lithium(100)/tantalum dioxide (110) junction by ML-r2SCAN+rVV10 (remark: this method failed a lab check) → W_sep 1.77 J/m^2
Ca7Cr4O16(PO4)2 (space group P1) by ML-r2SCAN+U → clamped-ion dielectric permittivity ε(∞) 3.19